Machine-learning estimates, not calculations

[ML-estimated r2SCAN+rVV10] hexagonal Hf(0001) on a SiC(110) [F4̄3m] substrate (remark: this method failed a lab check: work of separation): interface separation energy = 4.69 J/m²
[ML-estimated r2SCAN+rVV10] hexagonal Cr₂AlC(101̄0) on a bcc W(110) substrate: interface separation energy = 3.73 J/m²
[ML-estimated r2SCAN+rVV10] trigonal Ni₂In₃(011̄1) on a brownmillerite Ba₂In₂O₅(100) substrate (remark: this method failed a lab check: work of separation): interface separation energy = 2.33 J/m²
[ML-estimated r2SCAN+rVV10] cubic CoAl(111) on a rhombohedral RbHoO₂(101̄4) substrate (remark: this method failed a lab check: work of separation): interface separation energy = 1.5 J/m²
[ML-estimated r2SCAN+rVV10] Fm-3m DyH2(110) on Fm-3m Al(100): interface separation energy = 1.29 J/m²
[ML-estimated r2SCAN+rVV10] bcc Mo(100) on a L12 NbRh₃(100) substrate: interface separation energy = 5.01 J/m²
[ML-estimated r2SCAN+rVV10] cubic Nb₃Al₂C(100) on a bcc Ta(100) substrate: interface separation energy = 4.36 J/m²
[ML-estimated r2SCAN+rVV10] orthorhombic ScSi(111) on a fcc Pt(110) substrate: interface separation energy = 4.76 J/m²
[ML-estimated r2SCAN+rVV10] Fd-3m LaNi2(110) on R-3m B(11-20) (remark: this method failed a lab check: work of separation): interface separation energy = 4.22 J/m²
[ML-estimated r2SCAN+rVV10] cubic CdTe(110) on a tetragonal AgInSe₂(101) substrate: interface separation energy = 0.53 J/m²
[ML-estimated r2SCAN+rVV10] tetragonal Ti₂N(110) on a D03 Fe₃Al(100) substrate: interface separation energy = 4.52 J/m²
[ML-estimated r2SCAN+rVV10] I-42d ZnSnSb2(101) on F-43m BP(110): interface separation energy = 1.07 J/m²
[ML-estimated r2SCAN+rVV10] hexagonal Ni₃N(101̄1) on a fcc Au(111) substrate: interface separation energy = 3.16 J/m²
[ML-estimated r2SCAN+rVV10] rhombohedral Ni₃S₂(011̄2) on a rhombohedral Pd₂₀Te₇(011̄2) substrate: interface separation energy = 2.1 J/m²
[ML-estimated r2SCAN+rVV10] trigonal Ta₂C(101̄0) on a cubic Co₂MnSi(111) substrate: interface separation energy = 5.17 J/m²
[ML-estimated r2SCAN+rVV10] perovskite LaLuO₃(100) on a rhombohedral RbHoO₂(0001) substrate: interface separation energy = 0.3 J/m²
[ML-estimated r2SCAN+rVV10] B20 PdGa(100) on an orthorhombic NiSi(011) substrate: interface separation energy = 2.59 J/m²
[ML-estimated r2SCAN+rVV10] L12 Ni₃Si(111) on a hexagonal AuSn(0001) substrate: interface separation energy = 2.71 J/m²
[ML-estimated r2SCAN+rVV10] AlB2-type YSi₂(112̄0) on a cubic LuPd(100) substrate: interface separation energy = 2.55 J/m²
[ML-estimated r2SCAN+rVV10] tetragonal Ta₂B(101) on a tetragonal V₅Si₃(100) substrate: interface separation energy = 5.24 J/m²
[ML-estimated r2SCAN+rVV10] F-43m GaAs(100) on P4/nmm BiOBr(001): interface separation energy = 0.4 J/m²
[ML-estimated r2SCAN+rVV10] tetragonal ScPO₄(110) on a cubic PbS(100) substrate: interface separation energy = 0.41 J/m²
[ML-estimated r2SCAN+rVV10] CuZn(110) on Bi2O3(010) (bismite structure) (remark: this method failed a lab check: a work of adhesion's change between two substrates): work of interfacial separation per unit area = 0.63 J/m²
[ML-estimated r2SCAN+rVV10] Ca(001)/fluorite-type BaF₂(111) interface (remark: this method failed a lab check: a work of adhesion's change between two substrates): work of interfacial separation per unit area = 0.67 J/m²
[ML-estimated r2SCAN+rVV10] hexagonal Cr₂AlC(0001) on a cubic FeNi₃(110) substrate: interface separation energy = 5.42 J/m²
[ML-estimated r2SCAN+rVV10] C2/m BiSe2(100) on F-43m LiAlSi(110): interface separation energy = 1.44 J/m²
[ML-estimated r2SCAN+rVV10] orthorhombic TiGe₂(111) on a rutile RuO₂(110) substrate: interface separation energy = 2.12 J/m²
[ML-estimated r2SCAN+rVV10] hexagonal WC(112̄0) on a tetragonal Mo₂B(101) substrate: interface separation energy = 5.25 J/m²
[ML-estimated r2SCAN+rVV10] I41/amd Sn(110) on I4/mcm Zr2Ni(211): interface separation energy = 2.73 J/m²
[ML-estimated r2SCAN+rVV10] perovskite YScO₃(001) on a tetragonal CuGaSe₂(110) substrate: interface separation energy = 1.27 J/m²
[ML-estimated r2SCAN+rVV10] Ag(001) on YAlO3(001) (orthorhombic perovskite structure) (remark: this method failed a lab check: a work of adhesion's change between two substrates): work of interfacial separation per unit area = 0.92 J/m²
[ML-estimated r2SCAN+rVV10] bcc Mo(100) on a rhombohedral Sb₂Te₃(0001) substrate (remark: this method failed a lab check: work of separation): interface separation energy = 2.67 J/m²